formula  symmetry  theory  formation energy [eV/atom]
Mg3Ni2C4O14  I212121  ML-r2SCAN+U  -1.92
W₃MoTe₂Se₄S₂  P3m1  ML-DFT-r2SCAN  -0.56